F6NORu [P-1]
functional: ML-r2SCAN+rVV10
density: 3.49 g/cm³

Gd3Ge12Pd16SnY8 [P-6m2]
functional: ML-r2SCAN
hydrostatic bulk modulus: 118 GPa